# Output of a DFT surrogate for real and hypothetical materials (not first-principles results)

ML-r2SCAN+rVV10 predicts that the ML ZrS₃/ZrTe₂ interface has an unrelaxed interfacial cleavage energy of 0.27 J m⁻².
ML-r2SCAN and r2SCAN+rVV10 gives ZnCa₂AsSb (space group Cmc2₁) a low-frequency dielectric constant of 17.5.
ML-r2SCAN gives Au in Cu at 850 K a free energy of solute segregation to grain boundaries of -0.32 eV.
ML-r2SCAN with HSE06's shift predicts that glassy Ti-Zr-La-O (cation ratio Ti:Zr:La = 50:33:17) (remark: a learned potential made the glass; this method failed a lab check) has an estimated Tauc optical gap of 4.32 eV.